Estimated by a model fitted to DFT

| Crystal | Symmetry | System | Method | Remark | Result |
|---|---|---|---|---|---|
| wurtzite BeO | P63mc | 1NN complex of C at an interstitial site with a single As atom replacing O | ML-estimated HSE06 | shallow levels aren't counted | transition level above valence band (+3/+2) 2.37 eV |
| 4H-SiC | - | Pt-on-C substitution as a nearest neighbour of one N atom in an interstitial position | ML-predicted HSE06 | shallow levels aren't counted | thermodynamic 0/-1 level above the valence band 2.11 eV |
| 2H-WSe2 | P63/mmc | La_W substitutional defect with the Mo-on-W substitution as its nearest neighbour | ML-estimated HSE06 | shallow levels aren't counted | 0/-1 level relative to the VBM 0.45 eV |
| polar orthorhombic HfO2 | Pca21 | nearest-neighbor pair of substitutional Sr on the Hf sublattice and Ba on the Hf site | surrogate HSE06 | shallow levels aren't counted | transition level above valence band (-2/-4) 1.94 eV |
| baddeleyite (ZrO2) | - | P_Zr-Cr_i complex | estimated HSE06 | shallow levels aren't counted | transition level above valence band (-1/-2) 4.62 eV |
| wurtzite AlN | - | Si_Al substitution next to a W_Al substitution | surrogate HSE06 | shallow levels aren't counted | -1/-2 charge-state transition energy above the VBM 5.5 eV |
| low quartz (SiO2) | - | Ba_Si-Re_Si pair | estimated HSE06 | shallow levels aren't counted | ε(+3/+2) referenced to the valence band edge 0.05 eV |
| β-Si3N4 | - | Re_Si-S_N complex | ML-HSE06 | shallow levels aren't counted | transition level above valence band (+3/+2) 0.22 eV |
| hexagonal La2O3 | - | interstitial Be atom directly beside a single Zn atom replacing La | ML-estimated HSE06 | shallow levels aren't counted | +3/+2 thermodynamic level (from VBM) 0.48 eV |
| α-Al2O3 | R-3c | V_Al-O_i pair | ML-predicted HSE06 | shallow levels aren't counted | transition level for -1/-2 relative to the VBM 2.41 eV |
| β-Ga2O3 | - | Fe_Ga-Ti_Ga pair | estimated HSE06 | shallow levels aren't counted | (0/-1) level measured from the valence band maximum 4.04 eV |